Estimated by a model fitted to DFT

At the ML-estimated r2SCAN+rVV10 level, Im-3m K(100) on Im-3m W(110) shows a W_sep of 0.91 J/m^2.
According to ML-estimated r2SCAN+rVV10, the KCl(001) (rock salt type)–Au(001) interface (remark: this method failed a lab check: a work of adhesion's change between two substrates) has a W_sep of 0.42 J/m^2.
According to ML-estimated r2SCAN+rVV10, the Ti3AlC(100)/CsF(110) interface (remark: this method failed a lab check: work of separation) has a W_sep of 0.9 J/m^2.
According to ML-estimated r2SCAN+rVV10, Cmcm ScGe(010) on Im-3m W(110) has a W_sep of 3.21 J/m^2.
According to ML-estimated r2SCAN+rVV10, the Ag3Sn(100)/InSe(0001) (P6_3/mmc) interface (remark: this method failed a lab check: work of separation) has a W_sep of 0.4 J/m^2.
According to ML-estimated r2SCAN+rVV10, the PdGa(100)/FePd(001) interface has a W_sep of 3.39 J/m^2.
According to ML-estimated r2SCAN+rVV10, the Ca(110)/PrMg2(111) interface has a W_sep of 1.35 J/m^2.
According to ML-estimated r2SCAN+rVV10, Fd-3m TiW(110) [bcc (110)] on Im-3m Nb(110) has a W_sep of 5.4 J/m^2.
According to ML-estimated r2SCAN+rVV10, the Y5Si3(10-10)/LaYO3(001) interface (remark: this method failed a lab check: work of separation) has a W_sep of 2.03 J/m^2.
At the ML-estimated r2SCAN+rVV10 level, Pm-3m RuAl(110) on P63/mmc Co(10-10) shows a W_sep of 4.22 J/m^2.
At the ML-estimated r2SCAN+rVV10 level, Pm-3n Nb3Ge(100) on Fm-3m ZrN(100) shows a W_sep of 2.67 J/m^2.
According to ML-estimated r2SCAN+rVV10, the ZrC(100)/Ba2ZnAs2(010) interface (remark: this method failed a lab check: work of separation) has a W_sep of 0.7 J/m^2.
According to ML-estimated r2SCAN+rVV10, the hexagonal Co(10-10)/AuZn(100) interface has a W_sep of 3.15 J/m^2.
At the ML-estimated r2SCAN+rVV10 level, the Cu(111)/Yb(110) interface shows a W_sep of 2.34 J/m^2.
According to ML-estimated r2SCAN+rVV10, the ZnIn2Se4(100)/Si3Ge(110) [diamond structure (100)] interface has a W_sep of 1.18 J/m^2.
According to ML-estimated r2SCAN+rVV10, the cubic HfO2(111)/6H SiC(0001)B interface has a W_sep of 2.35 J/m^2.